Machine-learning estimates, not calculations

C (Fd$\bar{3}$m), Si$_{C}$-Sn$_{C}$ by ML-predicted HSE06 hybrid DFT (remark: shallow levels aren't counted) => transition level above valence band (+1/0) 1.18 eV
zinc-blende GaAs, Mo$_{Ga}$-Ta$_{Ga}$ by ML-estimated HSE06 hybrid DFT (remark: shallow levels aren't counted) => transition level above valence band (+1/0) 0.97 eV
diamond cubic Si (Fd$\bar{3}$m), C$_{Si}$-K$_{i}$ by ML-HSE06 hybrid DFT (remark: shallow levels aren't counted) => transition level above valence band (+1/-1) 1.1 eV
β-Si$_3$N$_4$ (P6$_3$/m), Y$_{Si}$-Zr$_{Si}$ by ML-predicted HSE06 hybrid DFT (remark: shallow levels aren't counted) => transition level above valence band (-1/-2) 4.83 eV
HfO$_2$ (Pca2$_1$), H$_{i}$-Mn$_{i}$ by ML-HSE06 hybrid DFT (remark: shallow levels aren't counted) => transition level above valence band (+5/+4) 1.32 eV
BN (F-43m), In on B's site next to a vacancy of N by ML-estimated HSE06 hybrid DFT (remark: shallow levels aren't counted) => transition level above valence band (+3/+2) 0.4 eV
baddeleyite (ZrO$_2$), Si$_{Zr}$-Ni$_{i}$ by estimated HSE06 hybrid DFT (remark: shallow levels aren't counted) => transition level above valence band (0/-2) 4.75 eV
cubic Sc2O3 (Ia-3), interstitial Fe next to interstitial vanadium (V, which isn't a vacancy) by ML-HSE06 hybrid DFT (remark: shallow levels aren't counted) => transition level above valence band (0/-1) 5.14 eV
low quartz (SiO$_2$), Y$_{Si}$-K$_{i}$ by estimated HSE06 hybrid DFT (remark: shallow levels aren't counted) => transition level above valence band (+2/+1) 0.36 eV
zinc-blende InP, Fe$_{In}$-Ga$_{P}$ by ML-predicted HSE06 hybrid DFT (remark: shallow levels aren't counted) => transition level above valence band (-1/-2) 1.27 eV
bixbyite In$_2$O$_3$ (Ia$\bar{3}$), Y$_{In}$-N$_{i}$ by ML-HSE06 hybrid DFT (remark: shallow levels aren't counted) => transition level above valence band (+2/+1) 1.29 eV
rhombohedral LaAlO$_3$ (R$\bar{3}$c), Li$_{La}$-Sr$_{Al}$ by surrogate HSE06 hybrid DFT (remark: shallow levels aren't counted) => transition level above valence band (0/-1) 0.84 eV
cassiterite (SnO$_2$), C$_{O}$-Ga$_{Sn}$ by ML-HSE06 hybrid DFT (remark: shallow levels aren't counted) => transition level above valence band (+3/+1) 2.05 eV
hexagonal La$_2$O$_3$, P$_{O}$-C$_{i}$ by ML-HSE06 hybrid DFT (remark: shallow levels aren't counted) => transition level above valence band (+5/+3) 1.86 eV
ordered Hf$_{0.5}$Zr$_{0.5}$O$_2$ (Pc), Ag$_{Hf}$-Zr$_{Hf}$, ordered mixed crystal by estimated HSE06 hybrid DFT (remark: shallow levels aren't counted) => transition level above valence band (-2/-3) 1.79 eV
wurtzite ZnO (P63mc), Fe on Zn's site next to La on Zn's site by ML-estimated HSE06 hybrid DFT (remark: shallow levels aren't counted) => transition level above valence band (+2/+1) 1.3 eV
InGaZnO$_4$ (P2/m), N$_{O}$-P$_{Zn}$, ordered mixed crystal by ML-predicted HSE06 hybrid DFT (remark: shallow levels aren't counted) => transition level above valence band (+7/+2) 0.4 eV
2H-WS$_2$ (P6$_3$/mmc), B$_{W}$-Ta$_{W}$ by estimated HSE06 hybrid DFT (remark: shallow levels aren't counted) => transition level above valence band (-1/-2) 0.76 eV
beta-Ga2O3 (C2/m), C on O's site next to interstitial O by ML-predicted HSE06 hybrid DFT (remark: shallow levels aren't counted) => transition level above valence band (+2/0) 3.04 eV
tetragonal SrTiO$_3$ (I4/mcm), Co$_{i}$-N$_{i}$ by ML-estimated HSE06 hybrid DFT (remark: shallow levels aren't counted) => transition level above valence band (+1/0) 2.19 eV
4H-SiC (P63mc), Cl on C's site next to In on C's site by estimated HSE06 hybrid DFT (remark: shallow levels aren't counted) => transition level above valence band (+1/0) 2.44 eV